Estimates, from a fitted model

ML-estimated band gap [eV]
Mn0.1Pd0.9I2O6, 1.53
Er0.5Dy0.5Cl3, 6.00
RhBr3, 1.50
Pr0.6Sm2.4BO3S3, 2.54
Zn0.9S0.85Ga0.15P0.1, 2.69
CaS4W, 2.20
Ga1.96Sc0.04O3, 5.04
In1.65Cu1.37Se1.63, 0.88